# Output of a DFT surrogate for possibly hypothetical materials

formula	space group	case	method	heat of solution with respect to the pure elemental solute [eV]
Ag	P63/mmc	dilute Fe solute	ML-DFT-r2SCAN	1.22